Neural-network predictions for known or invented materials (not first-principles results)

ML-HSE06 predicts that monoclinic calcium niobium oxide Ca5Nb2O10 in No. 5 has an estimated bandgap energy of 4.91 eV.

ML-HSE06 predicts that triclinic Mo2BiAg6TlO11 in No. 2 has an estimated bandgap energy of 2.53 eV.

ML-HSE06 predicts that monoclinic PbGeZnSe in No. 8 has an estimated bandgap energy of 0.10 eV.

ML-HSE06 gives C13H13Mo3O in Pc an estimated bandgap energy of 1.24 eV.